Surrogate-model predictions

ML-predicted r2SCAN+rVV10 gives a Zr₃GeO₈ (101)/FeAs₂ (010) junction an ideal work of separation of 0.7 J/m^2. ML-predicted r2SCAN+rVV10 gives a MgAl₂Se₄ (0001)/SbI₃ (0001) junction an ideal work of separation of 0.2 J/m^2. ML-predicted r2SCAN+rVV10 predicts that Cmcm ScSi(001) on P21 HfZrO4(001) [ferroelectric hafnia (100)] (remark: this method failed a lab check: work of separation) has an ideal work of separation of 1.5 J/m^2. ML-predicted r2SCAN+rVV10 gives Cu (111) deposited on Al-terminated AlB₂ (0001) (aluminium diboride type) (remark: this method has passed no lab check, and failed one on pairs that react) an ideal work of separation of 3.3 J/m^2. ML-predicted r2SCAN+rVV10 gives CoAl(110) on Ti-ended Ti5Si3(10−11) (Mn5Si3 structure) (remark: this method has passed no lab check, and failed one on pairs that react) an ideal work of separation of 3.5 J/m^2. ML-predicted r2SCAN+rVV10 gives Im-3m Fe(110) on I4/m XeIF7(001) (remark: this method failed a lab check: work of separation) an ideal work of separation of 0.9 J/m^2. ML-predicted r2SCAN+rVV10 predicts that an YSi (001)/Ir (111) junction has an ideal work of separation of 3.8 J/m^2. ML-predicted r2SCAN+rVV10 gives a Ni₃P (101)/SnSb₂Te₄ (0001) junction (remark: this method failed a lab check: work of separation) an ideal work of separation of 1.1 J/m^2.